| crystal | symmetry | method | bulk modulus [GPa] |
|---|---|---|---|
| monoclinic BaAu2BiP | P21/m | ML-r²SCAN+rVV10 | 71 |
| tetragonal In4Te3Pd5Ru | P4/nbm | ML-r²SCAN+rVV10 | 100 |
| ScMn2As2 | I4/mmm | ML-DFT (r2SCAN) | 72 |
| monoclinic TmLu3Nb6Al8In2 | Pm | ML-DFT (PBEsol) | 116 |